Formula, Theory, Gibbs energy of GB segregation [eV]
molybdenum in aluminum at 450 K, ML-r²SCAN, -0.36
nickel in ruthenium at 900 K, ML-r²SCAN, -0.38
fluorine in molybdenum at 750 K, ML-r²SCAN, -2.66
vanadium in nickel at 400 K, ML-r²SCAN, -0.20
technetium in aluminum at 800 K, ML-r²SCAN, -0.27
scandium in copper at 650 K, ML-r²SCAN, -0.81
nitrogen in cobalt at 550 K, ML-r²SCAN, -0.64
antimony in silver at 450 K, ML-r²SCAN, -0.19
strontium in copper at 800 K, ML-r²SCAN, -1.93
technetium in tantalum at 900 K, ML-r²SCAN, -0.18
strontium in copper at 750 K, ML-r²SCAN, -1.94
bismuth in titanium at 900 K, ML-r²SCAN, -0.37
Al in Ru at 800 K, ML-r²SCAN, -0.36
nitrogen in copper at 900 K, ML-r²SCAN, -0.56
scandium in copper at 900 K, ML-r²SCAN, -0.78
gallium in copper at 800 K, ML-r²SCAN, -0.22
iron in molybdenum at 600 K, ML-r²SCAN, -0.63
C in Ni at 900 K, ML-r²SCAN, -0.79
sodium in ruthenium at 500 K, ML-r²SCAN, -0.96
thallium in aluminum at 900 K, ML-r²SCAN, -0.73
Sn in Ag at 600 K, ML-r²SCAN, -0.14
oxygen in iridium at 500 K, ML-r²SCAN, -1.43
fluorine in molybdenum at 700 K, ML-r²SCAN, -2.67
Zn in Pd at 500 K, ML-r²SCAN, -0.12